Neural-network predictions for possibly hypothetical materials (not first-principles results)

BaTi$_{0.25}$Zr$_{0.75}$O$_{3}$/PbTiO$_{3}$ interface on AgTaO$_{3}$(001) by an ML model of a dielectric-dependent hybrid + SOC (remark: this method failed a lab check) => barrier height for holes going from BaZr$_{0.75}$Ti$_{0.25}$O$_{3}$ to PbTiO$_{3}$ -1.31 eV
melt-quenched amorphous ZrTaAlO$_{x}$ (Zr:Ta:Al = 59:23:18) by ML-r2SCAN+rVV10 (remark: a learned potential made the glass) => formation energy per atom -3.43 eV/atom
Cu(100) (Fm$\bar{3}$m) on a BiVO$_{4}$(010) (C2/c) substrate by ML-r2SCAN+rVV10 with HSE06 band edges (remark: this method failed a lab check) => electron barrier height 0.28 eV
melt-quenched amorphous Si-Ba-Nb-O-N (cation ratio Si:Ba:Nb = 84:12:4, N/(N+O) = 0.13) by ML-r2SCAN+rVV10 (remark: a learned potential made the glass) => tensile modulus 73 GPa
FeV$_{2}$O$_{4}$ (I4$_{1}$/a, No. 88) by ML-r2SCAN+U and HSE06 => electronic dielectric constant 5.05
LaY$_{0.25}$Sc$_{0.75}$O$_{3}$/SrHfO$_{3}$ interface on PbHfO$_{3}$(001) by an ML model of a dielectric-dependent hybrid + SOC (remark: this method failed a lab check) => barrier height for electrons going from LaSc$_{0.75}$Y$_{0.25}$O$_{3}$ to SrHfO$_{3}$ -0.38 eV
Ge(111) with a MoIr$_{3}$ overlayer by ML-r²SCAN => interface energy E$_{int}$ 0.98 J/m^2
Y$_{5}$Zn$_{2}$Pt (I4/mcm, No. 140) by ML-r²SCAN => bulk modulus K 63 GPa
Zn$_{13}$Ga$_{3}$ (Amm2, No. 38) by ML-r²SCAN => shear modulus 22.7 GPa
Si$_{14}$H$_{9}$Cl$_{2}$N (P$\bar{1}$, No. 2) by ML-r2SCAN+rVV10 => effective mass of a hole (m*$_{h}$) 1.29 m_e
SrPd3Te (I4mm), (111) surface by ML-r²SCAN => surface formation energy 0.78 J/m^2
ordered K$_{1.5}$Rb$_{0.5}$SiAs$_{2}$ (Pcca, No. 54) by ML-r²SCAN => static dielectric constant ε$_{0}$ 9.8
RbBaSb (P6$_{3}$/mmc, No. 194) by ML-r2SCAN+rVV10 => direction-averaged phonon thermal conductivity of the isotopically pure crystal at room temperature from the Boltzmann transport equation with r2SCAN 0.93 W/(m K)
melt-quenched amorphous TaGeO$_{x}$ (Ta:Ge = 51:49) by ML-r2SCAN+rVV10 (remark: a learned potential made the glass) => density ρ 5.79 g cm⁻³
AlGaN$_{2}$(10$\bar{1}$0) with a VB overlayer by ML-r2SCAN with HSE06 band edges (remark: this method failed a lab check) => electron barrier height 1.68 eV
Ca (P63/mmc), dilute Co solute by ML-r²SCAN => E$_{sol}$ relative to the pure solute element 1.11 eV
amorphous Si59Sc30La11 oxide by ML-r2SCAN with HSE06's shift (remark: a learned potential made the glass; this method failed a lab check) => predicted Tauc-plot optical bandgap 6.25 eV
Mn$_{7}$Co$_{8}$Sb$_{2}$As (I4/mmm, No. 139) by ML-r²SCAN => shear modulus 96 GPa
CsRbPbAu3 (Pmma) by ML-r²SCAN => shear modulus 10.2 GPa
Ba$_{4}$In$_{2}$Te$_{2}$S$_{5}$ (P4/mbm, No. 127), Zn$_\text{In}$ center by an ML model of the study of a defect (r2SCAN+rVV10, against HSE06's band edges, with one trapped carrier's self-interaction removed) (remark: further charges may be stable) => mid-gap defect formation energy in the most favourable chemical-potential limit -0.07 eV
Ba₆Mn₂GaBiIr₂ (P2₁/c) by ML-r²SCAN (remark: without LO-TO splitting) => highest optical phonon frequency at Γ 271 cm⁻¹
TiPt$_{4}$ (I4/m, No. 87) by ML-r²SCAN => formation enthalpy -0.71 eV/atom
amorphous Sb17Ga21Se62 by ML-r2SCAN+rVV10 (remark: a learned potential made the glass) => tensile modulus 24.9 GPa
ZnTiO3 (R-3) by ML-r2SCANh => static dielectric constant ε$_{0}$ 23.2
LaCuOSe (lanthanum copper oxyselenide) (P4/nmm, No. 129) by ML-r²SCAN => static dielectric constant ε$_{0}$ 19.6
CdZn2Se3 (Cc) by an ML model of a calculation of effective masses (r2SCAN on HSE06's structure, without spin-orbit coupling) => mean hole effective mass m$_{h}$* 0.71 m_e
HfSiS/1L MoSSe (S side down) contact by ML-r2SCAN+rVV10 with HSE06 band edges (remark: this method failed a lab check) => electron barrier height 0.48 eV
Fddd Ag2SO4(011) on I-42d CuBSe2(101) by ML-r2SCAN+rVV10 with HSE06 band edges => barrier height for holes going from Ag$_{2}$SO$_{4}$ to CuBSe$_{2}$ -1.59 eV
β-Ga$_{1.5}$In$_{0.5}$O$_{3}$/β-Ga$_{0.75}$Al$_{1.25}$O$_{3}$ interface on β-Al$_{1.25}$In$_{0.5}$Ga$_{0.25}$O$_{3}$(001) by an ML model of a dielectric-dependent hybrid + SOC (remark: this method failed a lab check) => barrier height for electrons going from β-In$_{0.5}$Ga$_{1.5}$O$_{3}$ to β-Al$_{1.25}$Ga$_{0.75}$O$_{3}$ 1.38 eV
CsMgI$_{3}$ (cesium magnesium iodide) (Pnma, No. 62) by ML-r2SCAN and r2SCAN+rVV10 => static dielectric constant ε$_{0}$ 8.1
VO(PO$_{4}$) (vanadyl phosphate) (P4/n, No. 85) by ML-r2SCAN and r2SCAN+rVV10 => electronic dielectric constant 4.30
Na$_{2}$RaUF$_{8}$ (Cmce, No. 64) by ML-HSE => predicted E$_{gap}$ 3.60 eV